Task: estimate the ML-HSE06 + SOC result for the In0.875Ga0.125P0.6875Sb0.3125–AlAs heterointerface on a (001) AlAs0.25Sb0.75 substrate (remark: this method failed a lab check).
Answer: valence-band edge of the first layer above that of the second layer 0.4 eV

Task: estimate the ML-HSE06 + SOC result for the InxGa1−xSb (x = 0.3125)–AlSb heterointerface on a (001) In0.375Ga0.625As substrate (remark: this method failed a lab check).
Answer: valence-band edge of the first layer above that of the second layer 0.6 eV

Task: estimate the ML-HSE06 + SOC result for In0.5625Ga0.4375As/AlAs on GaAs(001) (remark: this method failed a lab check).
Answer: valence-band edge of the first layer above that of the second layer 0.8 eV

Q: What does ML-HSE06 + SOC give for the Si1−xGex (x = 0.625)–Ge1−xSnx (x = 0.0625) heterointerface on a (110) GaAs substrate (remark: this method failed a lab check)?
A: The valence-band edge of the first layer above that of the second layer is -0.4 eV.